Estimated by a model fitted to DFT

Crystal, Theory, Remark, Interfacial work of separation [J/m²]
P4/mmm MnPt(110) on P63/mcm Zr5Ge3(10-10), ML-estimated r2SCAN+rVV10, -, 3.7
Ag2GeS3(110) [Cmc2_1] deposited on InSb(100) [F-43m], ML-estimated r2SCAN+rVV10, -, 1
P21/m TaSe3(001) on R-3m HgIn(01-12), ML-estimated r2SCAN+rVV10, -, 0.7
NbAu2(10-10) [P6/mmm] deposited on CaZn2P2(10-11) [P-3m1], ML-estimated r2SCAN+rVV10, this method failed a lab check: work of separation, 2.4
V3Ge(110) [Pm-3n] deposited on W(110) [Im-3m], ML-estimated r2SCAN+rVV10, -, 5.8
I4/m Ti4O5(101) on Pnma LaYO3(100), ML-estimated r2SCAN+rVV10, this method failed a lab check: work of separation, 2
InAs(100) [F-43m] deposited on Ba2CaWO6(110) [I4/m], ML-estimated r2SCAN+rVV10, -, 1.3
Pm-3m CoAl(111) on P63/mmc Ti3SiC2(0001), ML-estimated r2SCAN+rVV10, -, 5.1
LaBi(100) [Fm-3m] deposited on InSb(100) [F-43m], ML-estimated r2SCAN+rVV10, this method failed a lab check: work of separation, 1
Pd2Si(10-10) [P-62m] deposited on Nb3S4(10-10) [P6_3/m], ML-estimated r2SCAN+rVV10, -, 1.8
HfSiO4(110) [I4_1/amd] deposited on GdNbO4(010) [C2/c], ML-estimated r2SCAN+rVV10, -, 1
Pd(110) [Fm-3m] deposited on Cu2CdGeSe4(001) [I-42m], ML-estimated r2SCAN+rVV10, this method failed a lab check: work of separation, 1.6
Y2C(0001) [R-3m] deposited on Tc(0001) [P6_3/mmc], ML-estimated r2SCAN+rVV10, -, 3.4
Hf3Al3C5(0001) [P6_3/mmc] deposited on Pd(110) [Fm-3m], ML-estimated r2SCAN+rVV10, -, 4.6
Rh(110) [Fm-3m] deposited on Ni(100) [Fm-3m], ML-estimated r2SCAN+rVV10, -, 4.2
Ti3AlN(110) [Pm-3m] deposited on Cu2O(110) [Pn-3m], ML-estimated r2SCAN+rVV10, this method failed a lab check: work of separation, 3.8
ScSb(100) [Fm-3m] deposited on Bi2Se3(0001) [R-3m], ML-estimated r2SCAN+rVV10, this method failed a lab check: work of separation, 0.3
Fm-3m InTe(110) on I41md NbAs(001), ML-estimated r2SCAN+rVV10, -, 2.5
YbIn(110) [Pm-3m] deposited on TiO2(101) [I4_1/amd], ML-estimated r2SCAN+rVV10, this method failed a lab check: work of separation, 1.8
CuAu(101) [P4/mmm] deposited on Ta2N(11-2-1) [P-31m], ML-estimated r2SCAN+rVV10, -, 3.1
Ti3AlN(111) [Pm-3m] deposited on NiCl2(0001) [R-3m], ML-estimated r2SCAN+rVV10, this method failed a lab check: work of separation, 0.3
Ag(110) [Fm-3m] deposited on Gd2BiO2(103) [I4/mmm], ML-estimated r2SCAN+rVV10, -, 1.2
P21/m Ta2Se3(10-1) on Pnnm PtGe2(110), ML-estimated r2SCAN+rVV10, -, 0.6
Ag(111) [Fm-3m] deposited on TiGa3(101) [I4/mmm], ML-estimated r2SCAN+rVV10, -, 2.2
NdBO3(011) [Pnma] deposited on SiS2(100) [Ibam], ML-estimated r2SCAN+rVV10, -, 0.3
Rh(001)/Co2Si-structured Ni2Si(101) interface, ML-estimated r2SCAN+rVV10, "this method has passed no lab check, and failed one on pairs that react", 4.6
Na(110) on LiTaO3(11−20) (lithium niobate structure), ML-estimated r2SCAN+rVV10, this method failed a lab check: a work of adhesion's change between two substrates, 1
R-3m Sr2NBr(0001) on F-43m AlP(111)A, ML-estimated r2SCAN+rVV10, -, 0.8
Rh(001)/wurtzite-structured ZnO(11−20) interface, ML-estimated r2SCAN+rVV10, this method failed a lab check: a work of adhesion's change between two substrates, 1.8
PtP2(100) [Pa-3] deposited on AlGaAs2(001) [P-4m2] [zincblende (100)], ML-estimated r2SCAN+rVV10, -, 1.5
Pb(111) [Fm-3m] deposited on La2O3(01-11) [P-3m1], ML-estimated r2SCAN+rVV10, this method failed a lab check: work of separation, 0.5
FeNi(101) [P4/mmm] deposited on PbS(110) [Fm-3m], ML-estimated r2SCAN+rVV10, this method failed a lab check: work of separation, 1.7